Surrogate-model predictions

Within ML-r2SCAN+rVV10, α-Al (100) on a rhombohedral cadmium cyanamide (01-12) substrate (remark: this method failed a lab check: work of separation) is found to have a work of separation W_sep of 0.72 J m⁻². tetragonal barium titanate (110) on a tetragonal cadmium tin phosphide (110) substrate was studied in ML-r2SCAN+rVV10, where its work of separation W_sep equals 1.1 J m⁻². Within ML-r2SCAN+rVV10, Sn-terminated zirconium tin carbide (0001) (211 MAX type) covered by Cu3Au (111) (remark: this method has passed no lab check, and failed one on pairs that react) is found to have a work of separation W_sep of 2.32 J m⁻². hexagonal nickel antimonide (0001) on a tetragonal PaAs2 (001) substrate was studied in ML-r2SCAN+rVV10, where its work of separation W_sep equals 2.26 J m⁻². titanium dioxide (100) [P42/mnm] on a rhombohedral barium hexafluorogermanate (01-12) substrate was studied in ML-r2SCAN+rVV10, where its work of separation W_sep equals 0.61 J m⁻². Within ML-r2SCAN+rVV10, rhombohedral CaGa2As2 (10-14) on a trigonal AgScSe2 (10-12) substrate is found to have a work of separation W_sep of 1.12 J m⁻². P63mc PbI2(0001) on Fm-3m Mg2Sn(111) was studied in ML-r2SCAN+rVV10, where its work of separation W_sep equals 0.35 J m⁻². Within ML-r2SCAN+rVV10, orthorhombic titanium monosilicide (001) on a cubic TbHg (110) substrate is found to have a work of separation W_sep of 2.31 J m⁻². Within ML-r2SCAN+rVV10, molybdenum monoboride (112) (α-MoB type) covered by tungsten (110) (remark: this method has passed no lab check, and failed one on pairs that react) is found to have a work of separation W_sep of 5.16 J m⁻². hexagonal ruthenium (0001) on an α-Ti3SiC2 (0001) substrate was studied in ML-r2SCAN+rVV10, where its work of separation W_sep equals 5.53 J m⁻². rutile iridium oxide (110) on a pyrite-type palladium diantimonide (110) substrate was studied in ML-r2SCAN+rVV10, where its work of separation W_sep equals 2.14 J m⁻². trigonal dititanium oxide (10-10) on an orthorhombic Na2PtO2 (011) substrate was studied in ML-r2SCAN+rVV10 (remark: this method failed a lab check: work of separation), where its work of separation W_sep equals 1.43 J m⁻². Within ML-r2SCAN+rVV10, cubic indium arsenide (110) on a monoclinic hafnium trisulfide (001) substrate is found to have a work of separation W_sep of 0.25 J m⁻². Within ML-r2SCAN+rVV10, orthorhombic calcium zirconate (010) on a rhombohedral calcium cyanamide (11-20) substrate is found to have a work of separation W_sep of 1.06 J m⁻². Within ML-r2SCAN+rVV10, cubic zirconium carbide (100) on a monoclinic SrBi2O4 (100) substrate (remark: this method failed a lab check: work of separation) is found to have a work of separation W_sep of 0.55 J m⁻². cubic niobium-tin (111) on a hexagonal strontium (0001) substrate was studied in ML-r2SCAN+rVV10, where its work of separation W_sep equals 1.92 J m⁻².